| formula | symmetry | system | method | remark | result |
|---|---|---|---|---|---|
| La2PdBi2 | P63mc | - | ML-r2SCAN+rVV10 | - | estimated band gap 0.00 eV |
| BaMg2(AsO4)2 | P-1 | - | ML-DFT (r2SCAN) | - | shear modulus 32.0 GPa |
| AgHfO(PO4) | C2/c | Nb on Hf's site, in the growth that favours it most | ML-r2SCAN with HSE06 band edges | further charges may be stable | formation energy with Fermi level in mid gap 1.76 eV |
| Ta3Al5Zn10Ga6 | Pmmn, No. 59 | (102)-oriented surface | ML-DFT (r2SCAN) | - | work function 4.35 eV |
| C4H2N3S2 | P-1, No. 2 | - | ML-r2SCAN+rVV10 | - | hole mass 4.3 m_e |
| Zr31.7Zn2.4O65.9 glass | - | - | ML-r2SCAN+rVV10 | a learned potential made the glass | density 5.54 g/cm³ |
| amorphous N38Sc55H7 at 2.869 g/cm³ | - | - | ML-DFT (r2SCAN) | a learned potential made the glass | static dielectric constant 15.7 |
| amorphous P69Si31 oxynitride with 12% N | - | - | ML-DFT (r2SCAN) | a learned potential made the glass | static dielectric constant 4.74 |
| InBi2S4Cl | C2/m | S on Cl's site, in the growth that favours it most | ML-r2SCAN+rVV10 with HSE06 band edges | further charges may be stable | formation energy with Fermi level in mid gap 0.24 eV |
| I41/amd MoB(001)/Fd-3m Ge(110) | - | - | ML-r2SCAN+rVV10 | this method failed a lab check | work of separation 2.27 J/m² |
| Pd(SO3)2 | P21/c | (001) surface, from the bulk band edges | ML-hybrid DFT (HSE06) | - | ionization energy 8.50 eV |
| YIr2CuAl | I-4m2, No. 119 | - | ML-DFT (r2SCAN) | - | plasma frequency 4.22 eV |
| Os3As2S4 | P21, No. 4 | - | ML-DFT (r2SCAN) | - | static dielectric constant 19.8 |
| KNaAmTaO5 | P4/nmm | (112) surface, from the bulk band edges | ML-r2SCAN+U | - | ionization energy 3.76 eV |
| In0.3125Ga0.6875P/In0.25Ga0.75As0.25Sb0.75 on GaAs0.4375P0.5625(001) | - | - | ML-HSE06+SOC | this method failed a lab check | electron barrier from the first layer into the second -0.45 eV |
| R-3 ZnPdF6(01-12)/P-421m AgYTe2(100), lattice match 2 | - | - | ML-r2SCAN+rVV10 | this method failed a lab check | work of separation 1.59 J/m² |